compound	space group	functional	result
hexagonal TaLiTe2	P6_3/mmc	ML-r2SCAN and r2SCAN+rVV10	high-frequency dielectric constant 14.2
orthorhombic W2FeO5	Cmcm	ML-PBEsol+U	high-frequency dielectric constant 7.92
rhombohedral V3Al3O8	R3m	ML-r2SCAN and HSE06	high-frequency dielectric constant 5.04
trigonal AlSiN2	P-3m1	ML-r²SCAN	electronic dielectric permittivity εel (r2SCAN meta-GGA) 4.59